Surrogate-model predictions

Within surrogate hybrid DFT (HSE06), scandium on the hafnium site adjacent to silicon on the oxygen site in o-hafnium(IV) oxide (Pca21) (remark: shallow levels aren't counted) is found to have a transition level (5+/3+) above Ev of 2.54 eV.